Surrogate-model predictions

Crystal, Functional, Remark, Result
cubic Na(100)/cubic BeS(100) junction, estimated r²SCAN+rVV10, this method failed a lab check: work of separation, interface separation energy 0.8 J m⁻²
Fm-3m Pd(110) on P63/mcm Zr5Ge3(10-10), estimated r²SCAN+rVV10, -, interface separation energy 4.86 J m⁻²
hexagonal Tb(0001)/orthorhombic Ti3B4(001) junction, estimated r²SCAN+rVV10, -, interface separation energy 2.77 J m⁻²
AgMg(110) on CoSi(001) (FeSi structure), estimated r²SCAN+rVV10, "this method has passed no lab check, and failed one on pairs that react", work of interfacial separation per unit area 2.41 J m⁻²